Values estimated by a neural network for real and hypothetical materials (not simulated directly):

1. UBa₂Cs₃S₆ in No. 12: ML-HSE06 estimated E_gap 2.78 eV
2. Mo₃Zn/HfO₂ gate stack, with 4.5 interfacial O atoms per nm²: ML-r²SCAN (remark: a learned potential made the glass; this method failed a lab check) effective workfunction Φ_eff 4.40 eV